La<sub>2</sub>Pt<sub>4</sub>Ga<sub>3</sub>Ge in P-4m2, No. 115 / ML-DFT-r2SCAN / free-carrier plasma energy without interband screening: 4.17 eV